Q: What does ML-r2SCAN+rVV10 give for GdBi3Ir4F32 [Cm]?
A: The formation energy is -2.19 eV atom⁻¹.

Task: estimate the ML-r2SCAN+rVV10 result for orthorhombic Y5AlBi2 intermetallic [Pnma, No. 62].
Answer: formation energy -0.73 eV atom⁻¹